ML estimates.

ML-DD-r²SCANH with spin-orbit coupling run on rhombohedral La3BiTe3 (space group R-3) finished: excess of the least direct gap over the band gap by DD-r2SCANH = 0.03 eV
ML-DD-r²SCANH with spin-orbit coupling run on YSeBr (space group Pnma) finished: excess of the least direct gap over the band gap by DD-r2SCANH = 0.05 eV
ML-DD-r²SCANH with spin-orbit coupling run on Cu2ZnO3 (space group Imm2) finished: excess of the least direct gap over the band gap by DD-r2SCANH = 0.10 eV
ML-DD-r²SCANH with spin-orbit coupling run on tetragonal Ag2CdSnTe3O (space group P4/mmm) finished: excess of the least direct gap over the band gap by DD-r2SCANH = 0.02 eV
ML-DD-r²SCANH with spin-orbit coupling run on cubic Si7Rh2S17 (space group Fm-3m) finished: excess of the least direct gap over the band gap by DD-r2SCANH = 0.03 eV
ML-DD-r²SCANH with spin-orbit coupling run on orthorhombic MgZnGe2Te2O12 (space group Fmm2) finished: excess of the least direct gap over the band gap by DD-r2SCANH = 0.00 eV
ML-DD-r²SCANH with spin-orbit coupling run on monoclinic Sr2FeBi2Sb3O12 (space group Pm) finished: excess of the least direct gap over the band gap by DD-r2SCANH = 0.15 eV
ML-DD-r²SCANH run on monoclinic YVO4 (space group Cm) finished: excess of the least direct gap over the band gap by DD-r2SCANH = 0.06 eV
ML-DD-r²SCANH with spin-orbit coupling run on triclinic K2Na9LiAl2As6 (space group P1) finished: excess of the least direct gap over the band gap by DD-r2SCANH = 0.02 eV
ML-DD-r²SCANH with spin-orbit coupling run on orthorhombic SbAs3Se3S3 (space group Amm2) finished: excess of the least direct gap over the band gap by DD-r2SCANH = 0.12 eV
ML-DD-r²SCANH with spin-orbit coupling run on trigonal KNaSn2H3Cl3 (space group P3) finished: excess of the least direct gap over the band gap by DD-r2SCANH = 0.10 eV
ML-DD-r²SCANH with spin-orbit coupling run on triclinic Rb2HgSnSe4 (space group P-1) finished: excess of the least direct gap over the band gap by DD-r2SCANH = 0.01 eV
ML-DD-r²SCANH with spin-orbit coupling run on monoclinic AlBiS2O7 (space group P21/c) finished: excess of the least direct gap over the band gap by DD-r2SCANH = 0.04 eV
ML-DD-r²SCANH with spin-orbit coupling run on tetragonal LaVO4 (space group I41/amd) finished: excess of the least direct gap over the band gap by DD-r2SCANH = 0.02 eV
ML-DD-r²SCANH with spin-orbit coupling run on tetragonal RbNaCsGaF6 (space group P42/mmc) finished: excess of the least direct gap over the band gap by DD-r2SCANH = 0.00 eV
ML-DD-r²SCANH run on tetragonal Cs2PrReN4 (space group I41/a) (remark: 4f levels left out) finished: excess of the least direct gap over the band gap by DD-r2SCANH = 0.03 eV